Predictions of a model fitted to DFT:

ML-r²SCAN+rVV10 shifted to the HSE06 gap run on C15H20N2O2 [C2] finished: threshold energy for direct absorption of 1 per micrometer = 4.8 eV
ML-r²SCAN+U shifted to the HSE06 gap run on Ba2BiWO6 [I4/mmm] finished: threshold energy for direct absorption of 1 per micrometer = 1.8 eV
ML-r²SCAN shifted to the HSE06 gap run on SrZr(AsO4)2 [C2/m] finished: threshold energy for direct absorption of 1 per micrometer = 6.0 eV
ML-r²SCAN shifted to the HSE06 gap run on RbNaCdO2 [C2/c] finished: threshold energy for direct absorption of 1 per micrometer = 2.6 eV
ML-r²SCAN shifted to the HSE06 gap run on K3MoO3(AsO4) [C2/m] finished: threshold energy for direct absorption of 1 per micrometer = 5.1 eV
ML-r²SCAN shifted to the HSE06 gap run on CsNbO3 [R3m] finished: threshold energy for direct absorption of 1 per micrometer = 4.7 eV
ML-r²SCAN shifted to the HSE06 gap run on Na2Ge3Bi2Te4Se4 [P21/c] finished: threshold energy for direct absorption of 1 per micrometer = 1.6 eV
ML-r²SCAN+rVV10 shifted to the HSE06 gap run on K2WO(O2)F4 [Cmc21] finished: threshold energy for direct absorption of 1 per micrometer = 5.2 eV
ML-r²SCAN+U shifted to the HSE06 gap run on K2Co(SeO3)2 [C2/m] finished: threshold energy for direct absorption of 1 per micrometer = 4.9 eV
ML-r²SCAN+U shifted to the HSE06 gap run on Cs2NaVSF5 [I4mm] finished: threshold energy for direct absorption of 1 per micrometer = 4.3 eV
ML-r²SCAN+rVV10 shifted to the HSE06 gap run on LaCeH2Br4 [P-6m2] finished: threshold energy for direct absorption of 1 per micrometer = 4.2 eV
ML-r²SCAN+rVV10 shifted to the HSE06 gap run on spinel Ho2CdS4 finished: threshold energy for direct absorption of 1 per micrometer = 2.5 eV
ML-r²SCAN shifted to the HSE06 gap run on HfPS4F [C2/m] finished: threshold energy for direct absorption of 1 per micrometer = 3.1 eV
ML-r²SCAN shifted to the HSE06 gap run on Ra2AcPaO6 [C2/m] finished: threshold energy for direct absorption of 1 per micrometer = 5.9 eV
ML-r²SCAN shifted to the HSE06 gap with spin–orbit coupling run on ordered Ba0.5Ca0.5PbCl4 [P2/m] finished: threshold energy for direct absorption of 1 per micrometer = 4.1 eV
ML-r²SCAN+rVV10 shifted to the HSE06 gap run on CuP2F8 [C2/c] finished: threshold energy for direct absorption of 1 per micrometer = 4.5 eV
ML-r²SCAN shifted to the HSE06 gap run on Tl2VSb3O12 [R-3m] finished: threshold energy for direct absorption of 1 per micrometer = 2.3 eV
ML-r²SCAN shifted to the HSE06 gap run on YCuSe2 [P-421m] finished: threshold energy for direct absorption of 1 per micrometer = 2.2 eV
ML-r²SCAN+rVV10 shifted to the HSE06 gap run on K5AuO2Ir [P4/mmm] finished: threshold energy for direct absorption of 1 per micrometer = 1.4 eV
ML-r²SCAN+rVV10 shifted to the HSE06 gap run on SmScTe3P2S3 [P1] finished: threshold energy for direct absorption of 1 per micrometer = 1.6 eV
ML-r²SCAN+rVV10 shifted to the HSE06 gap run on KRbLiBr3 [P21/m] finished: threshold energy for direct absorption of 1 per micrometer = 5.6 eV
ML-r²SCAN+U shifted to the HSE06 gap run on CaMn(BO3)2 [R-3] finished: threshold energy for direct absorption of 1 per micrometer = 3.9 eV
ML-r²SCAN+U shifted to the HSE06 gap run on MgLa3Nb2O9 [C2] finished: threshold energy for direct absorption of 1 per micrometer = 1.6 eV
ML-r²SCAN shifted to the HSE06 gap run on Sr2ZrO4 [I4/mmm] finished: threshold energy for direct absorption of 1 per micrometer = 5.4 eV